Machine-learning estimates, not calculations

tetragonal MoSi$_2$(001)/cubic YSe(100) interface
functional: ML-predicted r²SCAN+rVV10
work of interfacial separation: 1.89 J/m2

rhombohedral CrGeTe$_3$(0001)/cubic PbF$_2$(111) interface
functional: ML-predicted r²SCAN+rVV10
work of interfacial separation: 0.31 J/m2